These calculated values have been blurred a little, so none is exact

Task: estimate the approximate HSE06 result for the first-neighbour pair formed by the Sr_Hf substitutional defect and one Ta atom in place of a host Hf atom in monoclinic HfO2 (space group P21/c).
Answer: binding energy for Sr_Hf(-2) + Ta_Hf(0) → Sr_Hf–Ta_Hf(-2) 0.36 eV

Task: estimate the approximate HSE06 result for the 1NN complex of C occupying one Si site with O occupying one C site in 4H-SiC.
Answer: binding energy (positive if they attract) (C_Si(0) + O_C(+2) → C_Si–O_C(+2)) 1.24 eV